Estimates, from a fitted model

For each compound: ML-estimated elastic stiffness constant C44 [GPa]; ML-estimated melting point [K]; ML-estimated bulk modulus K [GPa]; ML-estimated coefficient of thermal conductivity [W/m·K]
SbSe3Tl3 is 8.5, 620, 19, 0.32
CNa3 is 3.99, 730, 18, 18
Ni6P7Tm3 is 92, 1800, 140, 25
K1.9Li0.1O is 9.1, 980, 32, 1.9
Ag5BiBr8 is 7.3, 640, 25, 0.20
AgCl3Fe is 7.9, 720, 27, 0.8
Cs2LiBiCl6 is 10.1, 830, 20, 0.39
H3S3Tl is 6.2, 410, 12, 0.9